Estimated by a model fitted to DFT

* hexagonal BN, Mg_{B}–V_{B} pair: ML-HSE06 (remark: shallow levels aren't counted) ε(−2/−3) − Ev 4.8 eV
* low quartz (SiO2), C_{Si}–Li_{i} pair: ML-predicted HSE06 (remark: shallow levels aren't counted) ε(−1/−2) − Ev 7.55 eV
* diamond-cubic Ge in Fd-3m, S on Ge's site next to Ti on Ge's site: ML-estimated HSE06 (remark: shallow levels aren't counted) ε(+1/0) − Ev 0.28 eV
* beta-Ga2O3 in C2/m, interstitial Ga next to interstitial Ga: ML-predicted HSE06 (remark: shallow levels aren't counted) ε(+6/+4) − Ev 2.83 eV
* m-HfO2, H_{i}–Li_{i} pair: ML-HSE06 (remark: shallow levels aren't counted) ε(0/−2) − Ev 5.69 eV
* sinoite (Si2N2O), Al_{Si}–As_{O} pair: ML-estimated HSE06 (remark: shallow levels aren't counted) ε(+1/0) − Ev 1.64 eV
* HfZrO4 in Pc, Ga on Hf's site next to Zn on Hf's site, an ordered alloy: surrogate HSE06 (remark: shallow levels aren't counted) ε(+2/+1) − Ev 0.36 eV
* wurtzite AlN in P63mc, Cd_{Al}–Y_{Al} pair: ML-HSE06 (remark: shallow levels aren't counted) ε(0/−1) − Ev 1.01 eV
* zinc-blende BAs, As_{B}–Mg_{B} pair: surrogate HSE06 (remark: shallow levels aren't counted) ε(+1/0) − Ev 1.27 eV
* wurtzite ZnO in P63mc, Mo on Zn's site next to N on O's site: ML-estimated HSE06 (remark: shallow levels aren't counted) ε(+2/+1) − Ev 1.3 eV
* bromellite (BeO), Mo_{Be}–Ti_{Be} pair: surrogate HSE06 (remark: shallow levels aren't counted) ε(0/−1) − Ev 7.66 eV
* wurtzite GaN, V_{Ga}–Cr_{i} pair: ML-HSE06 (remark: shallow levels aren't counted) ε(+1/0) − Ev 1.36 eV
* zinc-blende SiGe in F-43m, Cr_{i}–Cu_{i} pair, atomically ordered alloy: surrogate HSE06 (remark: shallow levels aren't counted) ε(0/−1) − Ev 1.07 eV
* beta-Si3N4 in P63/m, Si on N's site next to interstitial Mn: estimated HSE06 (remark: shallow levels aren't counted) ε(−1/−2) − Ev 5.5 eV
* ceria (CeO2) in Fm-3m, W on Ce's site next to interstitial vanadium (V, which isn't a vacancy): estimated HSE06 (remark: shallow levels aren't counted) ε(+1/0) − Ev 2.97 eV
* cubic Y2O3 in Ia-3, C_{O}–C_{O} pair: estimated HSE06 (remark: shallow levels aren't counted) ε(0/−1) − Ev 4.49 eV